Estimates, from a fitted model

# ML-estimated refraction index
Rb3Li2Si6B9O28 | 1.6
Mg0.063Zr0.063Al0.839Sc0.035N (P63mc, hexagonal) | 2.2
Na3FeVCS7 | 2.2
SmGdTe3 | 3.5
Fe0.679Mn0.021Mg0.2Ni0.1O2H2 | 1.7
AgClO7H6 | 1.5
NaGaS2 | 2.1
K3Cu3BiAsP3 | 3.5
HoCsO2 | 1.9
Pr5As2O10Br | 2.0
K2Co2(SO4)3 (P213, cubic) | 1.6
KCuBr3 | 1.9
Cd3Fe2Ge3O12 | 2.1
FeGe0.75Si0.25 (P213, cubic) | 4.0
Cs0.99Rb0.01SnI3 (Pnma, orthorhombic) | 2.5
Ca4Yb6Si2O17 | 1.8